These calculated values have been blurred a little, so none is exact.

If you need the binding energy (positive if they attract) (between neutral defects) for the Sn–Si complex (Sn_In–Si_In) in cubic In2O3, approximate HSE06 gives -0.2 eV.
As for tetragonal BaTiO3(100) deposited on tetragonal GeO2(100), the valence offset (film less substrate) with approximate r2SCAN+rVV10 with HSE06 band edges comes out at about 0.52 eV.
Approximate r2SCAN+rVV10 with HSE06 band edges electron barrier from the lower sheet into the upper for an InSe/WSTe heterobilayer: -1.1 eV.
Method: approximate HSE06; property: binding energy (positive if they attract) (between neutral defects); structure: O on P's site next to O on P's site in zinc-blende GaP (F-43m) (remark: the host may rearrange around O_P–O_P(0)); value: about 1.58 eV.
Next is the Si–O complex (Si_Ga–O_As) in zinc blende GaAs (F-43m), where approximate HSE06 puts the transition level above valence band (+2/0) at 0.8 eV.
Approximate r2SCAN | Be replacing Ge or Si at the interface between Si0.5Ge0.5 and the Si(110) substrate (1.19×10¹⁴ per cm²) (remark: the alloy is an ordered stand-in) | partition energy (inside Si0.5Ge0.5 less inside Si) | -0.7 eV
In this work, the electron barrier from the first layer into the second for an Al0.9375Ga0.0625As0.8125P0.1875/InGaP (In content 50%) heterostructure, strained to GaAs (001) at the approximate HSE06 with spin–orbit coupling level is about 0.11 eV.
For Mg on Ti's site next to Mg on Ti's site in tetragonal SrTiO3 (I4/mcm) (remark: sensitive to the host's soft mode; the perfect host can distort, which the reference lacks; the host may rearrange around Mg_Ti–Mg_Ti(0); the host may rearrange around Mg_Ti–Mg_Ti(-2)), the transition level below conduction band (0/-2) expected from approximate HSE06 is 2.72 eV.
Estimated migration barrier (in all three dimensions) for P diffusing interstitially in Sc2O3 (Ia-3, bixbyite, q = +5) (remark: r2SCAN's barrier changed by -0.66 eV from the smaller supercell to the larger, so it may not be converged in the cell's size) (approximate r2SCAN): 2.03 eV.
In the approximate r2SCAN description of Zn replacing Al or Ga at the interface of Al0.5Ga0.5As grown on GaAs(001) (0.78×10¹⁴ per cm²), the segregation energy (from the interior of GaAs) is about -0.02 eV.
For reference, the approximate HSE06 transition level above valence band (-1/-2) for the vacancy–Si complex (V_O–Si_La) in hexagonal La2O3 is 5.1 eV.
Here the energy relative to the main interface site (in place of Si, in the second atomic layer of Si0.5Ge0.5) for the Si0.5Ge0.5/Ge(001) heterojunction with an interfacial Ge or Si atom replaced by B (1.55×10¹⁴ per cm²) (remark: the alloy is an ordered stand-in) is given by approximate r2SCAN as about 0.04 eV.
